## Fe<sub>18</sub>In<sub>2</sub>Mn<sub>3</sub>Sn in Immm
ML-r2SCAN results
mean interband ε2 from 800 to 2500 nm: 45.2

## Fe<sub>23</sub>Mg<sub>3</sub>Sn<sub>18</sub>Zn<sub>4</sub> in P6/mmm
ML-r2SCAN results
mean interband ε2 from 800 to 2500 nm: 39.7